{"formula": "Ti₄O₆(OH)₄·H₂O", "sg": "Cc, monoclinic", "xc": "ML-DD-r²SCANH with spin-orbit coupling", "estimated energy gap [eV]": 5.3}
{"formula": "InLa₂SbO₆", "sg": "R-3, rhombohedral", "xc": "ML-HSE", "estimated energy gap [eV]": 2.9}
{"formula": "CrAl₄OS₆", "sg": "Cm, monoclinic", "xc": "ML-HSE", "estimated energy gap [eV]": 2.4}
{"formula": "RbSbAs₂O₈", "sg": "P-3, trigonal", "xc": "ML-HSE", "estimated energy gap [eV]": 4.5}
{"formula": "Ra5SrIn4O12", "sg": "Cmmm", "xc": "ML-HSE", "estimated energy gap [eV]": 2.0}
{"formula": "Nb₂Ba₄O₉", "sg": "P-3c1, trigonal", "xc": "ML-QSGW", "estimated energy gap [eV]": 6.8}
{"formula": "Sn₃SeO₂", "sg": "P3m1, trigonal", "xc": "ML-HSE", "estimated energy gap [eV]": 1.0}
{"formula": "Sn₂TlNaCs₂O₆", "sg": "Cm, monoclinic", "xc": "ML-HSE", "estimated energy gap [eV]": 3.7}
{"formula": "RbNaN₂O₆", "sg": "Pc, monoclinic", "xc": "ML-HSE", "estimated energy gap [eV]": 5.3}
{"formula": "Ag₆C₃Br₂", "sg": "I4/mmm, tetragonal", "xc": "ML-HSE", "estimated energy gap [eV]": 0.0}
{"formula": "A15 PtTi₃", "xc": "ML-HSE", "estimated energy gap [eV]": 0.0}
{"formula": "Mo₃Ni₉ZnV₃O₂₅", "sg": "P2₁/c, monoclinic", "xc": "an ML model of an optimally tuned hybrid with spin-orbit coupling", "estimated energy gap [eV]": 2.2}